Surrogate-model predictions

crystal; symmetry; case; theory; remark; result
β-Ga2O3; C2/m; single In atom replacing Ga and the Cr_i defect on neighbouring sites; ML-estimated HSE06; shallow levels aren't counted; location of ε(+3/+2) above the valence band edge 1.33 eV
wurtzite BeO; -; As interstitial in charge state 0; estimated r2SCAN; -; long-range migration barrier 1.15 eV